cubic Xe(111) with a cubic ScAuSn(110) overlayer; ML-r2SCAN+rVV10 (remark: this method failed a lab check); interface separation energy: 0.20 J/m^2
CaSi6Ir3Pt (I41md); ML-r2SCAN+rVV10; G: 74 GPa